an ML model of the study of adsorption in HSE06+D4 (starting from r2SCAN's structures) predicts that the (01-11) surface of Mn4Co4Ni (P-3m1, trigonal) has an E_ads(Cl) from HSE06+D4 of -2.05 eV.
ML-r2SCAN+rVV10 gives amorphous In2O3-SnO2-Al2O3-ZnO (30.9 mol% In2O3, 16.2 mol% Al2O3 and 10.3 mol% ZnO, balance SnO2) (remark: a learned potential made the glass) an energy of formation from the elements of -2.06 eV/atom.
ML-r2SCAN with HSE06's shift predicts that amorphous Se69Hf20Sn6Ga5 (remark: a learned potential made the glass; this method failed a lab check) has an estimated Tauc optical gap of 1.68 eV.
ML-r2SCAN and HSE06 gives SrSnOS (P-1, triclinic) a high-frequency dielectric constant ε∞ of 5.42.
ML-r²SCAN predicts that La3MgAg2 (Pmma, orthorhombic) has a bulk elastic modulus of 43.3 GPa.
ML-r²SCAN predicts that Zn2HfZrN4 (Cc) (at 300 K) has a lattice contribution to thermal conductivity in the isotopically pure limit of 7.7 W/mK.
ML-HSE06+SOC gives the Ga0.0625In0.9375As/MgTe0.1875Se0.8125 heterojunction, coherently strained to (110)-oriented GaSb (remark: this method failed a lab check) a VBO (first layer relative to the second layer) of 1.33 eV.
an ML model of the study of a defect (r2SCAN, against HSE06's band edges) gives H at an interstitial site in Ag2GeS3 (Cmc2_1, orthorhombic) (remark: further charges may be stable) a defect formation energy (DFE) with EF at the center of the band gap, under defect-favoring growth conditions of 1.03 eV.
ML-r2SCAN+rVV10 gives amorphous Se64Ge36 oxide (remark: a learned potential made the glass) a ρ of 4.12 g/cm^3.
ML-r2SCAN with hybrid band edges gives the Ge/a-Ti0.7Y0.3O1.85 interface (remark: a learned potential made the glass; this method failed a lab check) a conduction band discontinuity (insulator relative to the semiconductor) of 1.49 eV.
ML-r²SCAN gives amorphous SrO-Ta2O5-HfO2 (14.9 mol% Ta2O5 and 14.9 mol% HfO2, balance SrO) (remark: a learned potential made the glass) a static relative permittivity εr of 14.3.
ML-HSE06+SOC gives the Ge/Ga0.875In0.125As heterojunction, coherently strained to (001)-oriented InP (remark: this method failed a lab check) a CBO (second layer relative to the first layer) of 0.00 eV.
ML-HSE predicts that Cl substituting for O in Au2O(SeO3)2 (Pba2, orthorhombic) (remark: further charges may be stable) has a donor level (+/0) above Ev of 1.98 eV.
ML-r²SCAN predicts that AgCaAs (Pnma) (remark: without LO-TO splitting) has a highest phonon wavenumber at q = 0 (without LO–TO splitting) of 221 1/cm.
ML-DD-RSH-CAM predicts that Ag vacancy in Ag2Bi2Te3S (C2) (remark: further charges may be stable) has an acceptor level (0/-) above Ev of 0.00 eV.
ML-r²SCAN gives Li4Th8Nb7CrGa4 (P-6, hexagonal) an enthalpy of formation of -0.10 eV/atom.
an ML model of the study of adsorption in HSE06 (starting from r2SCAN's structures) gives the (021) surface of AgAl3 (Cmcm) an adsorption energy E_ads of CO calculated with the HSE06 hybrid functional of -0.46 eV.
ML-r2SCAN+rVV10 with HSE06 band edges gives Pm-3m SrMg(100) on Pm-3m KZnF3(100) (remark: this method failed a lab check) an electron barrier height of 0.65 eV.
ML-r²SCAN gives the (100) surface of ThCoGe2 (Cmcm, orthorhombic) a vacuum work function of 3.94 eV.
ML-r2SCAN with HSE06's shift gives amorphous Ge11In17As72 (remark: a learned potential made the glass; this method failed a lab check) an estimated Tauc optical gap of 0.78 eV.
ML-r2SCAN with hybrid band edges gives amorphous Sr0.8B0.2O1.1 on 4H-SiC (remark: a learned potential made the glass; this method failed a lab check) a conduction band discontinuity (insulator relative to the semiconductor) of -0.34 eV.
ML-r2SCAN+rVV10 gives monolayer PtTe2 in contact with PtTe a Wad (unrelaxed) of 0.45 J/m2.
ML-r²SCAN gives crystalline Al3Pt on top of a-HfSiO4 (remark: a learned potential made the glass; this method failed a lab check) a WF_eff of 4.00 eV.
ML-HSE gives a Sr antisite on the As site in SrCa2As2 (P-3m1, trigonal) (remark: further charges may be stable) an acceptor level (0/-) above Ev of 1.90 eV.